Task: estimate the ML-r2SCAN result for ZrZnGa6 (Cmmm).
Answer: shear modulus G 35.0 GPa